Estimated by a model fitted to DFT

[estimated HSE06] HfO2 (Pca21), substitutional Fe on the Hf site and an interstitial H atom side by side (remark: shallow levels aren't counted): transition level above valence band (0/-1) = 2.95 eV
[ML-estimated HSE06] 4H-SiC, O interstitial and one Cl atom in an interstitial position side by side (remark: shallow levels aren't counted): +1/-1 level relative to the VBM = 2.13 eV
[surrogate HSE06] zinc-blende GaAs, complex of a W_Ga substitution and the arsenic vacancy: charge-conserving binding energy for W_Ga(0) + v_As(-1) → W_Ga–v_As(-1) = 1.4 eV
[surrogate r2SCAN] germanium, Ru on Ge moving with a neighbouring V_Ge in charge state -2: diffusion barrier = 1.35 eV
[ML-predicted HSE06] zinc-blende ZnSe, S_Se substitutional defect adjacent to W occupying one Zn site: binding energy (positive if they attract) (S_Se(0) + W_Zn(-1) → S_Se–W_Zn(-1)) = 0.28 eV
[surrogate HSE06] hexagonal GaN, Cl on N's site next to O on N's site (remark: shallow levels aren't counted): thermodynamic charge transition level (+3/+1) from the valence band = 2.5 eV
[ML-estimated HSE06] zinc-blende SiGe, H_i defect as a nearest neighbour of the S-on-Ge substitution, an ordered alloy (remark: shallow levels aren't counted): E_C − ε(0/-1) = 0.05 eV
[ML-predicted HSE06] C (Fd-3m), O_C-Be_i complex: binding energy (positive if they attract) (between neutral defects) = 3.77 eV